Task: estimate the ML-r2SCAN+rVV10 with HSE06 band edges result for Li replacing Mg (LiMg) in ordered Mg0.5Cd0.5Se (P-4m2) (growth conditions most conducive to defect formation) (remark: further charges may be stable).
Answer: defect formation energy E^f for a mid-gap Fermi level 0.35 eV

Task: estimate the ML-DFT-r2SCAN result for K3Ga2InO6 (Pnma).
Answer: me* 0.38 m0